Surrogate-model predictions

We ran ML-predicted HSE06 hybrid DFT on B at the Ga position complexed with O at an interstitial site in zinc-blende GaP (F4̄3m) and found that its binding energy of the complex for Fermi level in the middle of the gap (isolated defects minus complex) is 0.49 eV.
When Ag at the Ga position complexed with Cr at an interstitial site in wurtzite GaN is calculated with estimated HSE06 hybrid DFT, the binding energy of the complex for Ag(Ga) (q = -2) + Crᵢ (q = +2) → (Ag(Ga)–Crᵢ) (q = 0) (isolated defects minus complex) is 2.9 eV.